Estimates for ideal, clean interfaces

Fd-3m YNi2(100) on Pm-3m AuZn(110)
functional: ML-predicted r²SCAN+rVV10
work of interfacial separation: 2.93 J/m2